Estimates for ideal, clean interfaces

Fm-3m ScSe(100) on I4mm Pb2ZrTiO6(110) [perovskite (100)] was studied in ML-estimated r²SCAN+rVV10 (remark: this method failed a lab check: work of separation), where its W_sep equals 0.9 J m-2. Within ML-estimated r²SCAN+rVV10, TiH₂(112)/MgTa₂O₆(100) (remark: this method failed a lab check: work of separation) is found to have a W_sep of 1.65 J m-2. TiC(100)/PbS(100) was studied in ML-estimated r²SCAN+rVV10 (remark: this method failed a lab check: work of separation), where its W_sep equals 0.82 J m-2. Within ML-estimated r²SCAN+rVV10, Pm-3m YbHg(100) on Pnnm CrB4(101) is found to have a W_sep of 2.74 J m-2.